Estimates from a network trained on simulations for known or invented materials

At the ML-r²SCAN+rVV10 level, a-Zr19.3Hf14O66.7 (remark: a learned potential made the glass) shows a Young's modulus E of 144 GPa.
At the ML-r²SCAN+rVV10 level, a-Hf22.7Ti7.3Si3.3O66.7 (remark: a learned potential made the glass) shows a Young's modulus E of 135 GPa.
According to ML-r²SCAN+rVV10, a-Si23.7Zr9.7O66.7 (remark: a learned potential made the glass) has a Young's modulus E of 70 GPa.
According to ML-r²SCAN+rVV10, a-Zr–Sr–Hf–O (23.4 at.% Zr, 9.9 at.% Sr, 3.3 at.% Hf and 63.4 at.% O) (remark: a learned potential made the glass) has a Young's modulus E of 107 GPa.
At the ML-r²SCAN+rVV10 level, a-Al–Ti–Hf–O (18.6 at.% Al, 13.8 at.% Ti, 4 at.% Hf and 63.6 at.% O) (remark: a learned potential made the glass) shows a Young's modulus E of 146 GPa.
According to ML-r²SCAN+rVV10, a-TiNH (atomic ratio Ti:N:H = 27:29:44, mass density 1.903 g cm⁻³) (remark: a learned potential made the glass) has a Young's modulus E of 111 GPa.
At the ML-r²SCAN+rVV10 level, a-Al–Y–O–N (24 at.% Al, 20.4 at.% Y, 33.3 at.% O and 22.2 at.% N) (remark: a learned potential made the glass) shows a Young's modulus E of 134 GPa.
At the ML-r²SCAN+rVV10 level, amorphous Si62Sr20K18 oxide (remark: a learned potential made the glass) shows a Young's modulus E of 50.0 GPa.
At the ML-r²SCAN+rVV10 level, a-Zr–Si–In–O–N (23.3 at.% Zr, 13.2 at.% Si, 2.3 at.% In, 30.6 at.% O and 30.6 at.% N) (remark: a learned potential made the glass) shows a Young's modulus E of 143 GPa.
According to ML-r²SCAN+rVV10, a-Mg–Si–Y–O (19.3 at.% Mg, 18.1 at.% Si, 2.8 at.% Y and 59.8 at.% O) (remark: a learned potential made the glass) has a Young's modulus E of 100 GPa.
According to ML-r²SCAN+rVV10, a-W–Bi–Hf–O (20.4 at.% W, 3.5 at.% Bi, 3.3 at.% Hf and 72.9 at.% O) (remark: a learned potential made the glass) has a Young's modulus E of 40.7 GPa.
At the ML-r²SCAN+rVV10 level, a-SiPF (atomic ratio Si:P:F = 86:8:6, mass density 2.235 g cm⁻³) (remark: a learned potential made the glass) shows a Young's modulus E of 103 GPa.
According to ML-r²SCAN+rVV10, a-InGeSeS (atomic ratio In:Ge:Se:S = 12:59:11:18) (remark: a learned potential made the glass) has a Young's modulus E of 57 GPa.
At the ML-r²SCAN+rVV10 level, amorphous Hf64Ni27La9 oxide (remark: a learned potential made the glass) shows a Young's modulus E of 132 GPa.
At the ML-r²SCAN+rVV10 level, a-GeTeSe (atomic ratio Ge:Te:Se = 23:12:65) (remark: a learned potential made the glass) shows a Young's modulus E of 14.2 GPa.
According to ML-r²SCAN+rVV10, AlSi metallic glass (atomic ratio Al:Si = 61:39, mass density 1.821 g cm⁻³) (remark: a learned potential made the glass) has a Young's modulus E of 74 GPa.
According to ML-r²SCAN+rVV10, a-Hf–Si–Al–O (20.7 at.% Hf, 9.8 at.% Si, 3.4 at.% Al and 66.1 at.% O) (remark: a learned potential made the glass) has a Young's modulus E of 118 GPa.
According to ML-r²SCAN+rVV10, a-NbSiTe (atomic ratio Nb:Si:Te = 68:20:12) (remark: a learned potential made the glass) has a Young's modulus E of 138 GPa.
At the ML-r²SCAN+rVV10 level, amorphous Mo54La40Pb6 oxide (remark: a learned potential made the glass) shows a Young's modulus E of 52.4 GPa.
At the ML-r²SCAN+rVV10 level, amorphous Si19Ge4Sb3Te74 (remark: a learned potential made the glass) shows a Young's modulus E of 17.0 GPa.
According to ML-r²SCAN+rVV10, a-Hf–Zr–Bi–O (20.5 at.% Hf, 11.4 at.% Zr, 1.7 at.% Bi and 66.4 at.% O) (remark: a learned potential made the glass) has a Young's modulus E of 141 GPa.
At the ML-r²SCAN+rVV10 level, amorphous Si96P4 oxide (remark: a learned potential made the glass) shows a Young's modulus E of 66 GPa.
At the ML-r²SCAN+rVV10 level, amorphous Y70Ta20Zr10 oxide (remark: a learned potential made the glass) shows a Young's modulus E of 116 GPa.
According to ML-r²SCAN+rVV10, a-Si–Ca–O (25.9 at.% Si, 11.1 at.% Ca and 63 at.% O) (remark: a learned potential made the glass) has a Young's modulus E of 67 GPa.